Surrogate-model predictions

R-3 CaPdF6(01-12) on Pnnm OsP2(001) | ML-estimated r2SCAN+rVV10 | work of separation per unit area 3 J m-2
cubic BaNbO3(100) on fcc Cu(111) | ML-estimated r2SCAN+rVV10 | work of separation per unit area 1.4 J m-2
cubic NbC(100) on orthorhombic Pd3S(001) | ML-estimated r2SCAN+rVV10 | work of separation per unit area 2.2 J m-2
cubic perovskite RbCaF3(100) on hexagonal SrAgP(0001) | ML-estimated r2SCAN+rVV10 | work of separation per unit area 1 J m-2
cubic Mo3Si(111) on cubic BeS(111)B | ML-estimated r2SCAN+rVV10 (remark: this method failed a lab check: work of separation) | work of separation per unit area 2.6 J m-2
orthorhombic SrSn(010) on monoclinic YTaO4(001) | ML-estimated r2SCAN+rVV10 (remark: this method failed a lab check: work of separation) | work of separation per unit area 0.9 J m-2
B1 NdSb(100) on orthorhombic RuB2(001) | ML-estimated r2SCAN+rVV10 | work of separation per unit area 2.6 J m-2
rhombohedral LiCoO2(10-14) on sulvanite-type Cu3VSe4(100) | ML-estimated r2SCAN+rVV10 | work of separation per unit area 0.8 J m-2
F-43m AlSb(110) on F-43m CuCl(110) | ML-estimated r2SCAN+rVV10 | work of separation per unit area 0.5 J m-2
P4/mmm FePd(101) on P6/mmm CoSn(0001) | ML-estimated r2SCAN+rVV10 | work of separation per unit area 3.9 J m-2
tetragonal Hf2Ge(112) on monoclinic ZnSiO3(100) | ML-estimated r2SCAN+rVV10 (remark: this method failed a lab check: work of separation) | work of separation per unit area 2.8 J m-2
Imma Ca3GeO(121) on Pn-3m Ag2O(110) | ML-estimated r2SCAN+rVV10 | work of separation per unit area 3.1 J m-2